Estimates for ideal, clean interfaces

[ML-estimated r²SCAN+rVV10] TiSi₂ (001) [Fddd] on top of orthorhombic RuAl₂ (001) (remark: this method failed a lab check: work of separation): ideal work of separation (W_sep) = 3.89 J/m2
[ML-estimated r²SCAN+rVV10] Fm-3m Ag(100) on P4/mbm Hf3Si2(100): ideal work of separation (W_sep) = 2.59 J/m2
[ML-estimated r²SCAN+rVV10] hexagonal Ti₂AlN (0001) on top of trigonal GeO₂ (01-11) (remark: this method failed a lab check: work of separation): ideal work of separation (W_sep) = 4.9 J/m2
[ML-estimated r²SCAN+rVV10] tetragonal In (110) on top of tetragonal HfSiO₄ (101) (remark: this method failed a lab check: work of separation): ideal work of separation (W_sep) = 0.95 J/m2